- Ra₂HgF₆ [Immm]: ML-DFT (r2SCAN) effective mass of electrons 0.71 m0
- ordered Sr₀.₅Ca₀.₅P [P6̄2m], C incorporated on the P sublattice: ML-r2SCAN+rVV10 with HSE06 band edges (remark: further charges may be stable) charge-state transition level (0/-) referenced to the VBM 0.98 eV
- ThN (110)/Sc₂O₃ (100) stack: ML-r2SCAN+rVV10 with HSE06 band edges (remark: this method failed a lab check) Schottky barrier height for electrons 0.93 eV
- Ba₃Ga₄Al₄ [I4̄3m]: ML-DFT (r2SCAN) ΔEf -0.40 eV atom⁻¹